ML-DFT-r2SCAN predicts that Sc9In2GaN3 (Pm-3m) has a mean interband ε2 from 800 to 2500 nm of 10.6.
ML-DFT-r2SCAN predicts that ScIrZn₂ (No. 63) has a plasmonic quality −ε1/ε2 at 633 nm of 0.18.
ML-r2SCAN shifted to the HSE06 gap predicts that Mg5Zr2NbVN9 (P-1) has a birefringence at long wavelengths of 0.46.
ML-DFT-r2SCAN gives Mg₇ZrAg₄Pd₂Pt₂ (No. 221) a states at Fermi level of 0.404 per eV per atom.
ML-DFT-r2SCAN predicts that Lu₃Si₄Sn₂Ir₆ (No. 139) has a spin polarisation of current of 9 %.
ML-r2SCAN + SOC gives SrPO₃ (No. 14) a conduction spin splitting coefficient α of 0.0000 eV Å.
ML-DFT-r2SCAN gives V_Ga[0] in GaIn₂As₃ (No. 9) (Ga-rich conditions) a unrelaxed formation energy of 3.97 eV.
ML-DFT-r2SCAN predicts that Au5HfAg6 (Immm) has a formation energy with spin-orbit coupling of -0.12 eV/atom.